Surrogate-model predictions

1. hexagonal Ta4AlC3(0001)/hexagonal WB2(0001) interface: estimated r²SCAN+rVV10 interface separation energy 6.63 J/m^2